Estimated by a model fitted to DFT

crystal  theory  remark  result
film of Rh(111) on LiCl(110) (rock salt type)  ML-r2SCAN+rVV10  this method failed a lab check: a work of adhesion's change between two substrates  separation work 0.7 J m⁻²
I4/mcm Ta2B(101) on R-3 CaPtF6(01-12)  ML-r2SCAN+rVV10  this method failed a lab check: work of separation  ideal work of separation (W_sep) 4.4 J m⁻²
P63/mmc Ti(10-10) on P42/mnm SnO2(110)  ML-r2SCAN+rVV10  this method failed a lab check: work of separation  ideal work of separation (W_sep) 4.9 J m⁻²
Si3Ge(110) (P-4m2) [diamond structure (100)] with a BaTiO3(100) (P4mm) overlayer  ML-r2SCAN+rVV10  -  ideal work of separation (W_sep) 1.9 J m⁻²
HfO2(111) (P2_1/c) with a Pt3Ge2(001) (Pnma) overlayer  ML-r2SCAN+rVV10  this method failed a lab check: work of separation  ideal work of separation (W_sep) 0.8 J m⁻²
CaS(100) (Fm-3m) with a BaZnF4(110) (Cmc2_1) overlayer  ML-r2SCAN+rVV10  -  ideal work of separation (W_sep) 0.8 J m⁻²
TaNi3(010) (Pmmn) with a TaN(10-11) (P-6m2) overlayer  ML-r2SCAN+rVV10  -  ideal work of separation (W_sep) 4.7 J m⁻²
C2/m TaSb2(20-1) on P4/mmm MnIr(110)  ML-r2SCAN+rVV10  -  ideal work of separation (W_sep) 2.8 J m⁻²